Estimated by a model fitted to DFT

When the molybdenum-potassium pair (Mo_Al–K_i) in α-aluminum(III) oxide [R-3c, rhombohedral] is calculated with ML-estimated HSE06 hybrid DFT, the binding energy (positive if they attract) (Mo_Al(+1) + K_i(+1) → Mo_Al–K_i(+2)) is -0.22 eV.
We ran ML-estimated HSE06 hybrid DFT on Sr on Hf's site next to interstitial O in HfZrO4 [Pc] (an ordered alloy) and found that its binding energy (positive if they attract) (Sr_Hf(-2) + O_i(0) → Sr_Hf–O_i(-2)) is 0.61 eV.